# Approximate values from a learned model for materials that may not exist

We ran ML-r2SCAN with HSE06 band edges on a La5Si3 contact to ZnO (0001) (remark: this method failed a lab check) and found that its electron barrier is -0.50 eV. We ran ML-HSE06 on a learned potential's paths on Cd hopping between interstitial positions in cadmium oxide [P63mc, No. 186] (ion charge: 2, path: the easiest) and found that its migration barrier is 0.25 eV. When β-Ga2O3/β-Al0.75In0.5Ga0.75O3, coherently strained to (010)-oriented β-Al0.25Ga1.75O3 is calculated with an ML model of a dielectric-dependent hybrid+SOC (remark: this method failed a lab check), the electron barrier from the first layer into the second is -0.08 eV. When the ThS3 (001) surface [P21/m, No. 11] (from the bulk band edges) is calculated with ML-HSE, the ionization energy is 6.91 eV.